Surrogate-model predictions for possibly hypothetical materials (not simulated directly):

Compound; Symmetry; Functional; Result
MgCd₂O₃; Imm2; ML-HSE06; optical dielectric constant 3.90
K₂NiO₂; Cmc2₁; ML-HSE06; optical dielectric constant 3.15
BaFe₂S₄; I422; ML-r2SCAN and HSE06; optical dielectric constant 5.72
CaLaIrMoO₆; Pc; ML-r2SCAN+U and HSE06; optical dielectric constant 6.51
Ni₂FeInMo₂O₈; P1̄; ML-HSE06; optical dielectric constant 5.57
Cs2Cd2HgTe7S; P21/c; ML-HSEsol; optical dielectric constant 7.07
Ba2NbCoO6; I4/mmm; ML-r2SCAN+U and PBEsol+U; optical dielectric constant 7.88
Li₂GaFe₃Ag₂S₈; Pc; ML-r2SCAN; r2SCAN electronic dielectric constant 7.15
Rb2ZnSiSe4; I-4; ML-r2SCANh; optical dielectric constant 4.30
Na₂Ca₂Al(PO₄)₃; C2; ML-r2SCAN; optical dielectric constant 2.59
CaTi₂Bi₂O₈; P2₁; ML-r2SCAN; r2SCAN electronic dielectric constant 5.52
FeSO₄·H₂O; C2/c; ML-HSE06; optical dielectric constant 2.65
KBiF₄; Pnma; ML-r2SCAN; r2SCAN electronic dielectric constant 2.73
Mn₃V₉O₂₀F₄; R3m; ML-r2SCAN+U and HSE06; optical dielectric constant 4.95
ScHO; P2₁/c; ML-r2SCAN; r2SCAN electronic dielectric constant 4.99
Ba₂O(O₂); I4₁/amd; ML-HSE06; optical dielectric constant 3.48